Estimated by a model fitted to DFT

surrogate r2SCAN+rVV10 predicts that I4/mmm In(110) on Fm-3m HoN(100) (remark: this method failed a lab check: work of separation) has a separation work of 1.2 J m-2.
surrogate r2SCAN+rVV10 predicts that TiSe2(0001) [P-3m1] grown on BiPO4(0001) [P3121] (remark: this method failed a lab check: work of separation) has a separation work of 0.3 J m-2.
surrogate r2SCAN+rVV10 gives HfN(100) [Fm-3m] grown on V3Ge(110) [Pm-3n] a separation work of 4.4 J m-2.
surrogate r2SCAN+rVV10 gives Ir3Si(110) [I4/mcm] grown on BaO2(001) [I4/mmm] (remark: this method failed a lab check: work of separation) a separation work of 2.3 J m-2.
surrogate r2SCAN+rVV10 predicts that Ir(111) [Fm-3m] grown on ZnSiO3(100) [C2/c] (remark: this method failed a lab check: work of separation) has a separation work of 1.4 J m-2.
surrogate r2SCAN+rVV10 predicts that Fm-3m ThN(111) on P42/mnm ZnF2(101) (remark: this method failed a lab check: work of separation) has a separation work of 3.3 J m-2.
surrogate r2SCAN+rVV10 gives HfB12(111) [Fm-3m] grown on CeO2(111) [Fm-3m] (remark: this method failed a lab check: work of separation) a separation work of 2.3 J m-2.
surrogate r2SCAN+rVV10 predicts that Pbcn Rh2O3(100) on P-4m2 Si3Ge(112) [diamond structure (110)] has a separation work of 2.9 J m-2.
surrogate r2SCAN+rVV10 gives Ti3InN(100) [Pm-3m] grown on Ca2Ge(100) [Pnma] (remark: this method failed a lab check: work of separation) a separation work of 2.1 J m-2.
surrogate r2SCAN+rVV10 gives Fd-3m ScNi2(110) on Pm-3m NiAl(110) a separation work of 3.8 J m-2.
surrogate r2SCAN+rVV10 gives PmPo(100) [Fm-3m] grown on AlTi4N3(0001) [P63/mmc] a separation work of 2.4 J m-2.
surrogate r2SCAN+rVV10 predicts that a Sc(0001)/Ni2Si(101) (Co2Si structure) stack (remark: this method has passed no lab check, and failed one on pairs that react) has an ideal work of separation (W_sep) of 4 J m-2.